| Crystal | Theory | Remark | Ideal work of separation [J/m²] |
|---|---|---|---|
| Ca(111)/Si-terminated Mo3Si(110) | ML-r2SCAN+rVV10 | this method failed a lab check | 2.18 |
| Au(001)/KCl(110) | ML-r2SCAN+rVV10 | this method failed a lab check | 0.45 |
| Ir(111)/MoC(10−11) | ML-r2SCAN+rVV10 | this method failed a lab check | 4.60 |
| CuAu(101)/PbF2(110) | ML-r2SCAN+rVV10 | this method failed a lab check | 0.52 |
| Rh(111)/corundum-structured Ga2O3(0001) | ML-r2SCAN+rVV10 | this method failed a lab check | 1.46 |
| Ta(110) on Y2Si2O7(111) (thortveitite structure) | ML-r2SCAN+rVV10 | this method failed a lab check | 1.66 |
| Mo(110) on N-ended Ta2N(−12−11) (ε-Fe2N structure) | ML-r2SCAN+rVV10 | this method failed a lab check | 4.25 |
| CuAu(101)/polar orthorhombic hafnia-structured ZrO2(110) | ML-r2SCAN+rVV10 | this method failed a lab check | 1.18 |
| Mo(110)/Ti-terminated CaTiO3(010) | ML-r2SCAN+rVV10 | this method failed a lab check | 2.20 |
| Zr(0001) on LaAlO3(10−14) (rhombohedral perovskite structure) | ML-r2SCAN+rVV10 | this method failed a lab check | 2.13 |
| Rh(001)/Mo2N(001) | ML-r2SCAN+rVV10 | this method failed a lab check | 4.41 |
| Zn(0001) on RhSi(110) (FeSi structure) | ML-r2SCAN+rVV10 | this method failed a lab check | 1.70 |
| Fe(110)/ZrSiO4(100) | ML-r2SCAN+rVV10 | this method failed a lab check | 1.28 |
| RuAl(110)/KTaO3(110) | ML-r2SCAN+rVV10 | this method failed a lab check | 1.20 |
| Sn(100) on GeO2(100) (rutile structure) | ML-r2SCAN+rVV10 | this method failed a lab check | 0.41 |
| NiAl(110) on NaTaO3(120) (orthorhombic perovskite structure) | ML-r2SCAN+rVV10 | this method failed a lab check | 0.80 |
| Ag(111)/W2C(111) | ML-r2SCAN+rVV10 | this method failed a lab check | 2.42 |
| Ru(0001)/YF3(010) | ML-r2SCAN+rVV10 | this method failed a lab check | 0.53 |
| Ru(0001)/Ti-terminated Ti3SiC2(0001) | ML-r2SCAN+rVV10 | this method failed a lab check | 5.67 |
| CoAl(110)/Nb2O5(110) | ML-r2SCAN+rVV10 | this method failed a lab check | 1.22 |
| Cd(0001)/CaCO3(10−14) | ML-r2SCAN+rVV10 | this method failed a lab check | 0.40 |
| Ru(0001) on NaF(001) (rock salt structure) | ML-r2SCAN+rVV10 | this method failed a lab check | 0.44 |
| Au(111)/TiSi(001) | ML-r2SCAN+rVV10 | this method failed a lab check | 2.63 |
| Ti(0001)/Ti5Si3(10−10) | ML-r2SCAN+rVV10 | this method failed a lab check | 4.34 |